Estimates, from a fitted model

For each compound: ML-estimated band-gap energy [eV]; ML-estimated bulk modulus [GPa]; ML-estimated Debye temperature [K]; ML-estimated enthalpy of formation [eV/atom]
SnCu2BeTe4 is 0.85 53 240 -0.26
Mg0.5Cu0.5O is 1.68 130 570 -1.9
YRhO3 is 1.83 200 470 -2.5
EuSnHgSe4 is 1.79 34 160 -0.9
Ce0.94Eu0.06O1.925 is 3.15 200 440 -3.8
CeSc0.3Fe0.7O3 is 1.71 160 440 -3.2
WSm3Br3O6 is 3.32 90 290 -3.0
Cs2ZnGe2.07Si0.93S8 is 3.43 23 210 -1.0
LuNaP2S7 is 2.84 29 240 -1.0
LuP0.9As0.1O4 is 7.83 170 480 -3.3
CaC2O2N2 is 4.70 59 450 -1.3
Cu1.92O0.9Li0.162N0.018 is 2.30 100 240 -0.60
O2OsNCl5 is 2.01 11 140 -0.47
Lu0.53Er0.47VO4 is 3.64 140 410 -3.2
PRhSe is 1.15 170 430 -0.76
CuAsPbS0.51Se2.49 is 1.16 32 180 -0.29